Calculated results with some random noise added

Calculations on substitutional boron on the silicon sublattice next to a silicon vacancy in 4H-SiC with approximate HSE06 (remark: B_Si–v_Si can rearrange into a lower defect) yield a transition level for -1/-2 relative to the VBM of 2.33 eV.

Calculations on fluorine substituting for oxygen paired with an oxygen vacancy in HfZrO4 in Pc (an ordered alloy) with approximate HSE06 yield a +2/+1 ionization level above the VBM of 4.36 eV.

With approximate HSE06, we obtain for the nearest-neighbour pair of W on the Hf sublattice and one C atom in place of a host O atom in monoclinic HfO2 (remark: the host may rearrange around C_O–W_Hf(+8); C_O–W_Hf(+8) may not be converged; the host may rearrange around C_O–W_Hf(+7); C_O–W_Hf(+7) may not be converged; C_O–W_Hf can rearrange into a lower defect) a +8/+7 charge-state transition energy above the VBM of 1.41 eV.

Calculations on a Si_Ga substitution beside substitutional O on the N sublattice in wurtzite GaN in P63mc with approximate HSE06 yield a transition level above valence band (+2/0) of 3.2 eV.

With approximate HSE06, we obtain for a complex of C at an interstitial site and a single Zn atom replacing Si at nearest-neighbour separation in diamond cubic Si in Fd-3m (remark: Zn_Si–C_i can rearrange into a lower defect) a binding energy (positive if they attract) (Zn_Si(-1) + C_i(0) → Zn_Si–C_i(-1)) of 1.33 eV.

Calculations on the nearest-neighbour configuration of an extra H atom between lattice sites and one Ca atom in place of a host Zr atom in monoclinic ZrO2 with approximate HSE06 (remark: the host may rearrange around Ca_Zr(0)) yield a binding energy with pair and constituents neutral of 3.39 eV.

With approximate HSE06, we obtain for the Ga_Al-Ga_Al complex in theta-Al2O3 in C2/m (remark: some electrons of Ga_Al–Ga_Al(-2) may be the host's own; the host may rearrange around Ga_Al–Ga_Al(-2)) a binding energy (Fermi level at the conduction band's bottom) of 0.43 eV.